To the reader: each result here is what a machine-learned model estimates the named functional would give, not a calculation or measurement. Some random noise has been added.

With exchange and correlation described by surrogate HSE06, the pairwise binding energy for the 1NN complex of Cl on the As sublattice with C occupying one As site in GaAs (remark: all defects neutral) is 1.4 eV.
The surrogate HSE06 value of the binding energy (neutral pair relative to its separate neutral parts, positive if bound) for one Ni atom in an interstitial position adjacent to the Zr_i defect in α-Al2O3 is 1.7 eV.
Surrogate HSE06 predicts the complex binding energy (sum of the two neutral formation energies minus that of the neutral pair) for substitutional O on the P site and a single In atom replacing Ga side by side in GaP to be 0.82 eV.
Our surrogate HSE06 estimate of the binding energy (drop in energy from two distant neutral defects to one neutral pair) for GaP containing one Ag atom in place of a host Ga atom and the Zn_Ga substitutional defect as nearest neighbours is 0.2 eV.
For a system consisting of a single F atom replacing Mo with a single Si atom replacing Te as its nearest neighbour in monolayer MoTe2, the surrogate HSE06 pair binding energy (neutral charge states, negative if unbound) is 3.4 eV.
The surrogate HSE06 prediction for the defect-defect binding energy of substitutional Br on the O site in the first coordination shell of W at a site normally held by Ge in quartz-type GeO2 (remark: all defects neutral) is about 3.1 eV.
Surrogate HSE06 puts the binding energy (neutral pair relative to its separate neutral parts, positive if bound) for one W atom in place of a host Si atom as a nearest neighbour of the Al_i defect in HfSiO4 at about 4.2 eV.
